| compound | symmetry | method | shear elastic modulus [GPa] |
|---|---|---|---|
| Y6Al2C | Fm-3m | ML-r²SCAN | 44.2 |
| Ba26LaY7 | R-3m | ML-r²SCAN | 7.0 |
| Al2SiO5 | Cc | ML-r²SCAN | 133 |
| Au5Ag12Ga5La6 | Immm | ML-r²SCAN | 24.7 |
| La4Y3RuSi4 | P-4m2 | ML-r²SCAN+rVV10 | 32.5 |
| RhPdGa9Y3 | Immm | ML-r²SCAN | 54 |
| Ni2CN2 | I4/mmm | ML-r²SCAN | 33.8 |
| Bi9Zn7Te8SeI21Cl2 | Pnma | ML-r²SCAN+rVV10 | 8.3 |